Surrogate-model predictions

Calculations on vacancy-mediated Au diffusion on the C sublattice in diamond-cubic C (Fd-3m, no. 227) (+1 charge state) with ML-r2SCAN meta-GGA yield a migration barrier of 8.42 eV.
Calculations on vacancy-mediated Sr diffusion on the Ga sublattice in zinc blende GaSb (F-43m, no. 216) (-2 charge state) with ML-r2SCAN meta-GGA yield a migration barrier of 2.04 eV.
With estimated HSE06 hybrid DFT, we obtain for Ru diffusing interstitially in monoclinic ZrO₂ (P2₁/c, no. 14) (+2 charge state) a migration barrier of 3.34 eV.
With ML-predicted r2SCAN meta-GGA, we obtain for Zr diffusing interstitially in zinc blende AlAs (F-43m, no. 216) (neutral) a migration barrier of 1.79 eV.